A fitted model's guesses for known or invented materials (not simulated directly).

formula & symmetry & functional & shear modulus of elasticity [GPa] \\
\hline
CaMg2Pt2 & Im-3m & ML-r2SCAN & 33.5 \\
HfV3O9 & C2 & ML-r2SCAN & 30.9 \\
Th7Cd2As5 & Cmmm & ML-r2SCAN & 38.8 \\
BaDy$_2$Se$_4$ & Pnma & ML-r2SCAN & 29.7 \\
Ba$_3$Sr$_2$Ge$_5$S$_{15}$ & I-4m2 & ML-r2SCAN+U & 16.7 \\
Ca12Pd9Au8N5 & I4/mmm & ML-r2SCAN & 35.7 \\
Ba$_3$PdBi & P2$_1$/m & ML-r2SCAN+rVV10 & 10.4 \\
BaTlGeH & P3m1 & ML-r2SCAN+rVV10 & 28.4 \\
IrNi$_2$Ga & R-3m & ML-r2SCAN & 87 \\
Zn$_2$Ge$_5$N$_8$ & Pmn2$_1$ & ML-r2SCAN & 95 \\
Pb$_2$Cu$_3$O$_2$(NO$_3$)$_2$(SeO$_3$)$_2$ & Cmc2$_1$ & ML-r2SCAN+rVV10 & 18.5 \\
Cd$_4$BeS$_5$ & I-4m2 & ML-r2SCAN+rVV10 & 21.2 \\
Hg$_2$SeS$_4$ & C2 & ML-r2SCAN & 9.7 \\
KHf$_3$Zn$_2$Au$_{10}$ & Cm & ML-r2SCAN+rVV10 & 32.1 \\
Co$_{21}$Ga$_2$B$_6$ & Fm-3m & ML-r2SCAN & 85 \\
CoAg$_2$Pd & P321 & ML-r2SCAN & 40.7 \\
SrHgIn & C2/m & ML-r2SCAN+rVV10 & 22.9 \\
CsNdSe$_2$ & P3 & ML-r2SCAN+rVV10 & 19.3 \\
Rb$_3$Sc$_8$S$_{12}$ & P-3m1 & ML-r2SCAN+rVV10 & 35.8 \\
rock salt thorium monoantimonide & - & ML-r2SCAN & 35.0 \\
trigonal Ce3 Cl2 Ga5 Pt1 Te3 & P3m1 & ML-r2SCAN & 17.3 \\
Zn$_2$Rh$_2$Ir & C2/m & ML-r2SCAN+rVV10 & 87 \\
YAl$_2$Si$_2$ & I4/mmm & ML-r2SCAN & 30.6 \\
Nb$_8$Re & I4/mmm & ML-r2SCAN & 35.1 \\